Estimated by a model fitted to DFT

film of YRh₂ (100) on KMgF₃ (100)
functional: ML-r2SCAN+rVV10
remark: this method failed a lab check: work of separation
work of separation: 0.91 J/m²

film of Na (100) on Pd₂Si (112̄1)
functional: ML-r2SCAN+rVV10
work of separation: 1.44 J/m²

film of ScPt₃ (111) on CdO (100)
functional: ML-r2SCAN+rVV10
remark: this method failed a lab check: work of separation
work of separation: 1.86 J/m²

P6/mmm YSi2(10-10) on Pm-3m HoRh(111)
functional: ML-r2SCAN+rVV10
work of separation: 3.51 J/m²

film of Ru₅Si₃ (100) on V₂AlC (0001)
functional: ML-r2SCAN+rVV10
work of separation: 5.45 J/m²

film of PdTe (101̄1) on triclinic HfZrO₄ (110) [baddeleyite (110)]
functional: ML-r2SCAN+rVV10
remark: this method failed a lab check: work of separation
work of separation: 0.73 J/m²

film of Cr₂AlC (0001) on CaF₂ (110)
functional: ML-r2SCAN+rVV10
remark: this method failed a lab check: work of separation
work of separation: 0.64 J/m²

Pnma Ru2Si(010) on Ia-3 Ho2O3(110)
functional: ML-r2SCAN+rVV10
remark: this method failed a lab check: work of separation
work of separation: 1.62 J/m²

film of Th (111) on Ti₃AlC (100)
functional: ML-r2SCAN+rVV10
work of separation: 2.77 J/m²

Pm-3m Pd3Sn(110) on Pm-3m NbIr3(100)
functional: ML-r2SCAN+rVV10
work of separation: 4.43 J/m²

film of wurtzite CuI (101̄0) on t-HfO₂ (101)
functional: ML-r2SCAN+rVV10
work of separation: 0.4 J/m²

film of Mo₂B (001) on BaSrTi₂O₆ (110) [perovskite (100)]
functional: ML-r2SCAN+rVV10
remark: this method failed a lab check: work of separation
work of separation: 3.39 J/m²

film of Nb₅Se₄ (110) on Nb₃B₄ (001)
functional: ML-r2SCAN+rVV10
work of separation: 2.7 J/m²

Ir(001) on ZrSiO4(101) (zircon structure)
functional: ML-r2SCAN+rVV10
remark: this method failed a lab check: a work of adhesion's change between two substrates
work of separation: 1.6 J/m²

Pm-3m AuZn(100) on Pbca ZnSb(001)
functional: ML-r2SCAN+rVV10
remark: this method failed a lab check: work of separation
work of separation: 1.27 J/m²

film of Pd₂B (010) on MgBe₂N₂ (101̄1)
functional: ML-r2SCAN+rVV10
remark: this method failed a lab check: work of separation
work of separation: 1.04 J/m²